Approximate values from a learned model for real and hypothetical materials.

We ran ML-r²SCAN on ZrAg on diamond(111) and found that its interfacial energy per unit area (γ_int) is 2.34 J/m^2.
When a ScIr2 contact on Ge(111) is calculated with ML-r²SCAN, the interfacial energy per unit area (γ_int) is 0.25 J/m^2.